Rough figures, taken from calculations and perturbed at random

We ran approximate HSE06 on C on O's site next to Ga on Hf's site in HfZrO4 in Pc (an ordered alloy) (remark: the host may rearrange around C_O(+4)) and found that its energy gain upon C_O(+4) + Ga_Hf(-1) → C_O–Ga_Hf(+3) is 2.72 eV.
When the F-on-O substitution immediately neighbouring Ca on the Al sublattice in α-Al2O3 is calculated with approximate HSE06, the energy lowering upon pairing, Ca_Al(-1) + F_O(+1) → Ca_Al–F_O(0) is 1.22 eV.
When a nearest-neighbor pair of the Ga vacancy and a Ge atom occupying a Ga site in monoclinic Ga2O3 is calculated with approximate HSE06 (remark: the host may rearrange around v_Ga(-2); v_Ga can rearrange into a lower defect), the binding energy (Fermi level at mid-gap) is 1.66 eV.
We ran approximate HSE06 on Ti on Hf's site next to interstitial N in monoclinic HfO2 (remark: Ti_Hf–N_i can rearrange into a lower defect) and found that its thermodynamic charge transition level (+3/+2) from the valence band is 1.37 eV.
We ran approximate HSE06 on an O atom occupying a N site paired with Si at a N site in beta-Si3N4 and found that its transition level above valence band (-1/-2) is 4.57 eV.
We ran approximate HSE06 on a complex of boron at a germanium site and a missing germanium atom in zinc-blende SiGe in F-43m (an ordered alloy) (remark: B_Ge–v_Ge(-2) can rearrange into a lower defect; B_Ge–v_Ge(-3) can rearrange into a lower defect; at or just beyond a band edge in HSE06) and found that its transition level above valence band (-2/-3) is 1.15 eV.
When Si at a La site beside substitutional N on the O sublattice in hexagonal La2O3 is calculated with approximate HSE06 (remark: N_O–Si_La(+6) may not be converged; the host may rearrange around N_O(+7); N_O(+7) may not be converged), the equilibrium binding energy at the host's own trapped hole's level is -0.29 eV.
We ran approximate r2SCAN on vacancy-assisted La on In sites (with V_In) with charge -3 in bixbyite In2O3 and found that its migration barrier (in all three dimensions) is 2.38 eV.
When P replacing a S atom paired with a vacancy on the Mo site in bulk 2H-MoS2 is calculated with approximate HSE06 (remark: P_S–v_Mo(0) can rearrange into a lower defect; P_S–v_Mo can rearrange into a lower defect), the binding energy (positive if they attract) (P_S(-1) + v_Mo(0) + h⁺ → P_S–v_Mo(0)) is 1.99 eV.
When a complex of nitrogen at an oxygen site and a H_i interstitial in zircon-type HfSiO4 is calculated with approximate HSE06, the thermodynamic +2/0 level above the valence band is 1.46 eV.
We ran approximate r2SCAN on mobile interstitial Ag carrying total charge +1 in GaAs (zinc-blende) and found that its kinetic barrier to long-range diffusion (in all three dimensions) is 0.52 eV.
We ran approximate HSE06 on the Al_Si-Si_i complex in silicon (remark: Al_Si–Si_i(+1) has rearranged away from the named sites) and found that its complex binding energy with E_F at mid-gap is 2.22 eV.
We ran approximate HSE06 on a nearest-neighbor pair of a C_O substitution and carbon replacing an oxygen atom in monoclinic ZrO2 (remark: a level of C_O–C_O may be missing) and found that its energy of the +1/0 transition above the valence band top is 3.43 eV.
We ran approximate HSE06 on one S atom in place of a host P atom adjacent to the Ga monovacancy in zinc-blende GaP (remark: v_Ga can rearrange into a lower defect) and found that its defect-pair binding energy for S_P(+1) + v_Ga(-1) → S_P–v_Ga(0) is 0.81 eV.
We ran approximate HSE06 on Nb on W's site next to a vacancy of W in 2H-WS2 in P63/mmc and found that its binding energy (positive if they attract) (between neutral defects) is -0.23 eV.
We ran approximate HSE06 on F on the N sublattice and the Be-on-Ga substitution on neighbouring sites in α-GaN and found that its binding energy for E_F pinned at mid-gap is 1.43 eV.
We ran approximate HSE06 on the 1NN complex of one Ti atom in place of a host Al atom with O on the N sublattice in wurtzite AlN and found that its equilibrium binding energy at mid-gap is -0.59 eV.
When the Al_Si-H_i pair in 4H-SiC is calculated with approximate HSE06, the binding energy at E_F = mid-gap is 1.01 eV.
When a single As atom replacing Te and substitutional P on the Te site side by side in zinc-blende CdTe in F-43m is calculated with approximate HSE06 (remark: a lower state of As_Te–P_Te(+1) may be missing), the energy of the +2/+1 transition below the conduction band bottom is 1.52 eV.
When a V_O vacancy next to a H_i interstitial in sinoite (Si2N2O) is calculated with approximate HSE06 (remark: the atom fills the vacancy), the binding energy (positive if they attract) (between neutral defects) is 1.31 eV.
We ran approximate r2SCAN on mobile interstitial Ta in the +2 charge state in bixbyite Y2O3 (unpaired electrons: 3) (remark: If the spin changes on the way, to 1 unpaired electrons, the barrier in r2SCAN could be as low as 2.12 eV; If the spin changes on the way, to 1 unpaired electrons, the barrier in HSE06 could be as low as 2.26 eV) and found that its energy barrier for diffusion (excluding formation) (in all three dimensions) is 2.52 eV.
When a nearest-neighbor pair of a C_i interstitial and N at a C site in C in Fd-3m is calculated with approximate HSE06, the stabilization energy of the pair in N_C(0) + C_i(-1) → N_C–C_i(-1) is 5.5 eV.
We ran approximate HSE06 on an extra, interstitial fluorine atom paired with a hydrogen interstitial in fluorite CaF2 and found that its ε(0/-2) referenced to the valence band edge is 6.45 eV.
When the interstitial P atom in the +5 charge state in rutile TiO2 is calculated with approximate HSE06 (remark: In r2SCAN a form with the displaced host atom further from the guest, or the host further rearranged, lies up to 0.5 eV below the lowest compact form), the kinetic barrier to long-range diffusion (along [0 0 1]) is 0.5 eV.
We ran approximate r2SCAN on interstitially diffusing Ru carrying total charge 0 in Ge (diamond-cubic, unpaired electrons: 2) and found that its migration barrier (in all three dimensions) is 0.35 eV.
We ran approximate r2SCAN on mobile interstitial Hf, q = +2 in GeO2 in P42/mnm (rutile) (remark: At the lowest form or the saddle a carrier is only weakly bound, and spreads over much of the supercell) and found that its migration barrier (within the (0 0 1) plane) is 3 eV.
When the -1 state of diffusing F interstitials in α-quartz SiO2 is calculated with approximate r2SCAN, the hopping barrier for long-range diffusion (along [0 0 1]) is 0.03 eV.